Estimates for ideal, clean interfaces

We ran ML-predicted r2SCAN+rVV10 on the hexagonal LiPd (101̄1)/orthorhombic Ag₂GeS₃ (100) interface (remark: this method failed a lab check: work of separation) and found that its ideal work of separation (W_sep) is 1.45 J m⁻². When the trigonal Co₂AlSi₂ (0001)/rhombohedral CrI₃ (0001) interface is calculated with ML-predicted r2SCAN+rVV10 (remark: this method failed a lab check: work of separation), the ideal work of separation (W_sep) is 0.45 J m⁻².